Estimates from a network trained on simulations for materials that may not exist (not simulated directly):

Calculations on Sn9Ba3Te8Se4 (space group P21, monoclinic) with ML-r²SCAN+rVV10 yield a vibrational Helmholtz free energy at 600 K of -257 meV/atom.
With ML-r²SCAN+U, we obtain for the cobalt scandium fluoride CoScF5 (space group C2/c, monoclinic) a vibrational Helmholtz free energy at 600 K of -87 meV/atom.
With ML-r²SCAN, we obtain for the Cr-Co-Cu compound Cr8Co21Cu3 (space group Pm-3m, cubic) a vibrational Helmholtz free energy at 600 K of -116 meV/atom.
Calculations on AlSi3AgTe7Se (space group P31m, trigonal) with ML-r²SCAN+rVV10 yield a vibrational Helmholtz free energy at 600 K of -195 meV/atom.
Calculations on the barium indium tantalum oxide Ba2InTaO6 (space group P21/c, monoclinic) with ML-r²SCAN yield a vibrational Helmholtz free energy at 600 K of -92 meV/atom.
With ML-r²SCAN+U, we obtain for Mg2V3O8 (space group C2/m) a vibrational Helmholtz free energy at 600 K of -20 meV/atom.
With ML-r²SCAN, we obtain for the beryllium iron chromium sulfide Be2FeCr3S8 (space group R-3m, rhombohedral) a vibrational Helmholtz free energy at 600 K of -73 meV/atom.
Calculations on Cd4S3Se (space group Pmm2) with ML-r²SCAN+rVV10 yield a vibrational Helmholtz free energy at 600 K of -184 meV/atom.
Calculations on PtSrGeO6 (space group P312, trigonal) with ML-r²SCAN yield a vibrational Helmholtz free energy at 600 K of -49 meV/atom.
With ML-r²SCAN+rVV10, we obtain for CsTlSiS4 (space group P212121) a vibrational Helmholtz free energy at 600 K of -167 meV/atom.
With ML-r²SCAN, we obtain for BaSi2S5 (space group I-42m, tetragonal) a vibrational Helmholtz free energy at 600 K of -110 meV/atom.
With ML-r²SCAN, we obtain for the lithium ytterbium chloride LiYb2Cl5 (space group C2/c, monoclinic) a vibrational Helmholtz free energy at 600 K of -181 meV/atom.